1. PrRhAl3 [#1]: ML-DFT (r2SCAN) incompressibility 96 GPa
2. Ca3Ir8B6 [#8]: ML-DFT (r2SCAN) incompressibility 206 GPa
3. Gd4AlGa [#15]: ML-DFT (r2SCAN) incompressibility 50.7 GPa
4. Sr3CaMg12Al4Ge8 [#136]: ML-DFT (r2SCAN) incompressibility 53 GPa
5. Hf21V3Si16TeS7 [#1]: ML-DFT (r2SCAN) incompressibility 135 GPa
6. Ba2Pa2InCuS9 [#2]: ML-r2SCAN+rVV10 incompressibility 53 GPa
7. SmPdB4 [#65]: ML-DFT (r2SCAN) incompressibility 194 GPa
8. Ra3V2TaO9 [P-3m1]: ML-DFT (r2SCAN) incompressibility 162 GPa
9. CsGa3Te5 [#14]: ML-r2SCAN+rVV10 incompressibility 18.5 GPa
10. Ca2Pd2Ga [C2/c]: ML-DFT (r2SCAN) incompressibility 68 GPa
11. DyTaN2S [#156]: ML-r2SCAN+rVV10 incompressibility 174 GPa
12. Cs2InAgBi5 [#139]: ML-r2SCAN+rVV10 incompressibility 25.3 GPa
13. Mn3NiAlMgZn3 [P-6]: ML-DFT (r2SCAN) incompressibility 92 GPa
14. PSbSe3 [#11]: ML-r2SCAN+rVV10 incompressibility 25.9 GPa
15. Ta9V6B12Mo5P8 [#111]: ML-DFT (r2SCAN) incompressibility 262 GPa
16. Sc2Ag3Sb3 [#99]: ML-r2SCAN+rVV10 incompressibility 79 GPa